Approximate values: calculated results with some random noise added.

The predicted metastable (+1/0) CTL below the CBM for F on O's site next to P on Si's site in ZrSiO4 (I41/amd), using approximate DFT-HSE06, is 3.55 eV.
When a SnS2/GeI2 van der Waals heterostructure is treated with approximate r2SCAN+rVV10 with HSE06 band edges, the conduction-band offset (SnS2 minus GeI2) is -1.2 eV.
For vacancy-mediated silicon diffusion on the gallium sublattice in GaN (#186, wurtzite, 2- charge state), the approximate DFT-r2SCAN three-dimensional diffusion barrier (upper limit) is about 3.62 eV.
Modelling substitutional Sb on Ge or Si sites at the Ge/Si0.25Ge0.75(001) interface (incorporated dose: 1.59x10^14 at/cm2) (remark: the alloy is an ordered stand-in) with approximate DFT-r2SCAN, one finds that the ΔE_seg (Si0.25Ge0.75 bulk → interface) is about 0.02 eV.
The approximate DFT-HSE06 data give the pairing energy (positive = bound) for Fermi level at the host's own trapped hole's level for Fe on Ga's site next to Hf on Ga's site in beta-Ga2O3 (C2/m) as -0.98 eV.
Approximate DFT-HSE06 predicts the pairing energy (positive = bound) for Fermi energy at mid-gap for the complex formed by an arsenic substitutional on germanium and a vacant germanium site (As(Ge)–Va(Ge)) in rutile GeO2 (#136) (remark: As_Ge–v_Ge can rearrange into a lower defect; v_Ge can rearrange into a lower defect) to be about 1.7 eV.
The predicted metastable (−1/−2) CTL below the CBM for the complex formed by a lithium substitutional on beryllium and a hydrogen interstitial (Li(Be)–H(i)) in wurtzite BeO (#186), using approximate DFT-HSE06, is about 4.65 eV.
This section concerns Al on Y's site next to Hf on Y's site in cubic Y2O3 (Ia-3), whose pairing energy (positive = bound) for neutral defects in approximate DFT-HSE06 is 0.34 eV.
With the approximate DFT-HSE06 functional, the peak energy of the highest guest-atom jump for N migration by the vacancy mechanism in TiO2 (I41/amd, anatase, on O's site, paired with a vacancy of O, charge +1) (remark: The lowest form's or the saddle's largest moves, in the smaller cell and then in HSE06, add up to over 0.8 Å, so HSE06's value is less sure) works out to 0.36 eV.
In the case of C migration by the vacancy mechanism in HfO2 (P21/c, monoclinic, on O's site, paired with a vacancy of O, charge 0), the three-dimensional diffusion barrier (upper limit) from approximate DFT-r2SCAN is 3.37 eV.
Q: What is the approximate DFT-r2SCAN formation energy of a vacancy for vacancy-mediated silver diffusion on the rhodium sublattice in Rh (#225, fcc)? A: about 1.89 eV.
Note on substitutional Mg on the Si site at the GaP/Si(001) interface (incorporated dose: 1.69x10^14 at/cm2): change in the band discontinuities (GaP minus silicon) with approximate DFT-r2SCAN is about 0.49 eV.
